| crystal | space group | system | functional | remark | result |
|---|---|---|---|---|---|
| amorphous SiO2/HfO2 with an oxide layer of 75% In and 25% Mo | - | - | ML-DFT-r2SCAN | a learned potential made the glass; this method failed a lab check; the HfO2 is largely crystalline | Vt shift -0.157 V |
| hexagonal MgTe(10-10) deposited on NiAs-type RhTe(10-10) | - | - | ML-r²SCAN+rVV10 | this method failed a lab check | work per unit area to separate the interface into two free surfaces 0.57 J m-2 |
| cubic LiZnSb | F-43m | - | ML-DFT-HSE06 | - | estimated band gap 1.16 eV |
| amorphous SiO2/HfO2 stack with an oxide layer whose cations are 75% protactinium and 25% technetium | - | - | ML-DFT-r2SCAN | a learned potential made the glass; this method failed a lab check; the HfO2 is largely crystalline | Vt shift -0.331 V |
| TaN(10-11) [P-62m] deposited on monoclinic Nb2O5(100) | - | - | ML-r²SCAN+rVV10 | this method failed a lab check | work per unit area to separate the interface into two free surfaces 2.31 J m-2 |
| monoclinic K2Mn2GeBr6 | C2/m | - | ML-DFT-r2SCAN | - | electron effective mass m* 1.17 mₑ |
| glassy Sn–Hf–Ga–O (24.3 at.% Sn, 7.1 at.% Hf, 2.4 at.% Ga and 66.3 at.% O) | - | - | ML-DFT-r2SCAN | a learned potential made the glass | static relative permittivity 15.2 |
| monoclinic ordered Ba0.5Ca0.5SeO3 | P2_1/c | - | ML-DFT-r2SCAN | - | modulus of rigidity 20.1 GPa |
| GaAs1−xSbx (x = 0.5)/Al0.4375Ga0.5625As0.125Sb0.875, (001) orientation, at the in-plane lattice constant of GaSb | - | - | ML-HSE06 with spin–orbit coupling | this method failed a lab check | electron barrier from GaAs0.5Sb0.5 into Al0.4375Ga0.5625As0.125Sb0.875 0.71 eV |
| LaGaO3/PbSnO3, (001) orientation, at the in-plane lattice constant of BaSnO3 | - | - | an ML model of a dielectric-dependent hybrid with spin–orbit coupling | this method failed a lab check | electron barrier from LaGaO3 into PbSnO3 -1.54 eV |
| Cs2CeP2Se7 | C2 | - | ML-r²SCAN+rVV10 | - | electron effective mass m* 17.3 mₑ |
| triclinic CdFe3SnS2O4 | P-1 | - | ML-DFT-r2SCAN | - | enthalpy of formation -1.15 eV atom⁻¹ |
| orthorhombic Sr2ZnHfS5 | Cmc2_1 | - | ML-DD-r²SCANH with spin-orbit coupling | - | estimated band gap 2.44 eV |
| CrB-type NiB(111) deposited on tetragonal ZnGa2Se4(100) | - | - | ML-r²SCAN+rVV10 with HSE06 band edges | this method failed a lab check | ΦBn 1.35 eV |
| monoclinic Y6Mn4P3PbO24 | C2/c | - | ML-r²SCAN+U and PBEsol+U | - | static relative permittivity 18.7 |
| monoclinic Cs2BeSe2 | P2_1/c | - | ML-r²SCAN+rVV10 | - | electron effective mass m* 0.41 mₑ |
| orthorhombic Sr3Mg7Si4(012) slab | Immm | - | ML-DFT-r2SCAN | - | electron work function 3.13 eV |
| orthorhombic ScGe | Immm | Sc–Ge antisite pair, charge: 0 | ML-DFT-r2SCAN | - | E_f (close antisite pair) 3.64 eV |
| ScIr | Pmma | - | ML-r²SCAN, quasi-harmonic to first order | - | mean linear thermal expansion coefficient at 300 K from r2SCAN 8.0 ×10⁻⁶ K⁻¹ |
| MgZnSn | F-43m | - | ML-DFT-r2SCAN | - | electrical resistivity at 300 K 22.0 μΩ cm |
| hexagonal Ti3In | P6_3/mmc | Ti vacancy diffusion, path: the easiest | ML-r²SCAN on a learned potential's paths | - | barrier height for migration 1.01 eV |
| rhombohedral V3Ga2Pd12Au | R3 | - | ML-DFT-r2SCAN | - | Drude plasma frequency 2.15 eV |
| hexagonal BiW3S8 | P-6m2 | - | ML-r²SCAN+rVV10 | without LO-TO splitting | highest optical phonon frequency at Γ 439 1/cm |
| cubic FeNiIrGa | F-43m | - | ML-DFT-r2SCAN | - | Drude plasma frequency 5.44 eV |
| CdS(000-1) contacted by IrSn2 | - | - | ML-r²SCAN with HSE06 band edges | this method failed a lab check | ΦBn 0.45 eV |
| hexagonal TmTaB4(10-13) slab | P6/mmm | - | ML-DFT-r2SCAN | - | γ_surf 2.90 J m-2 |
| glassy Mg–O–N (50.6 at.% Mg, 46.9 at.% O and 2.5 at.% N) | - | - | ML-DFT-r2SCAN | a learned potential made the glass | static relative permittivity 10.0 |
| TaMo | Cmcm | (100) surface | ML-DFT-r2SCAN | - | electron work function 3.87 eV |
| hexagonal C | P6_3/mmc | dilute Al impurity | ML-r²SCAN+rVV10 | - | solution energy referenced to the solute's elemental chemical potential 6.03 eV |
| trigonal Ni4CoTe8(01-11) slab | P-3m1 | - | an ML model of the study of adsorption in HSE06+D4 (starting from r²SCAN+rVV10's structures) | - | E_ads of HCOO (HSE06+D4) -0.80 eV |
| monoclinic Na2Bi2HfTi2O10 | P2_1/c | - | ML-r²SCAN+rVV10 | - | hole effective mass 3.6 mₑ |
| glassy In–Te–Sn–Zn–O (28.7 at.% In, 4.7 at.% Te, 3.5 at.% Sn, 1.9 at.% Zn and 61.2 at.% O) | - | - | ML-r²SCAN+rVV10 | a learned potential made the glass | formation energy per atom -1.75 eV atom⁻¹ |